| compound | space group | method | valence spin splitting coefficient α [eV Å] |
|---|---|---|---|
| orthorhombic Ba2 Ca1 Sb2 | Pnma | ML-r2SCAN with spin–orbit coupling | 0.000 |
| monoclinic Ca2 N4 Pb1 Zr1 | P2/m | ML-r2SCAN with spin–orbit coupling | 0.000 |
| orthorhombic Ba1 Cs1 S4 Ta1 | Pnma | ML-r2SCAN with spin–orbit coupling | 0.000 |
| monoclinic Ag8 F24 Mg3 Pd3 Pt1 | C2/m | ML-r2SCAN with spin–orbit coupling | 0.000 |
| rhombohedral ordered K<sub>0.375</sub>Rb<sub>0.625</sub>H | R-3m | ML-r2SCAN with spin–orbit coupling | 0.000 |
| triclinic C<sub>10</sub>H<sub>7</sub>ClN<sub>4</sub>O<sub>7</sub> | P-1 | ML-r2SCAN with spin–orbit coupling | 0.000 |
| orthorhombic O48 Si23 Sn1 | Cmmm | ML-r2SCAN with spin–orbit coupling | 0.000 |
| Y2Fe2BiBO12 | P-3 | ML-r2SCAN with spin–orbit coupling | 0.000 |
| hexagonal Bi2 Fr1 K3 Zn1 | P6<sub>3</sub>/mmc | ML-r2SCAN with spin–orbit coupling | 0.000 |
| monoclinic Ag1 I6 Tl5 | C2/m | ML-r2SCAN with spin–orbit coupling | 0.000 |
| rhombohedral C2 Fr1 La1 O6 | R-3 | ML-r2SCAN with spin–orbit coupling | 0.000 |
| monoclinic Br8 Pb2 Sn1 Sr1 | P2/m | ML-r2SCAN with spin–orbit coupling | 0.000 |
| monoclinic B15 H19 N1 O2 V1 | C2/c | ML-r2SCAN with spin–orbit coupling | 0.000 |
| monoclinic Ag1 Bi1 Br6 Li2 | C2 | ML-r2SCAN with spin–orbit coupling | 0.227 |
| cubic F6 Ni1 Rb2 Zn1 | Fm-3m | ML-r2SCAN with spin–orbit coupling | 0.000 |
| Sc9TlCo2O18 | Aea2 | ML-r2SCAN with spin–orbit coupling | 0.073 |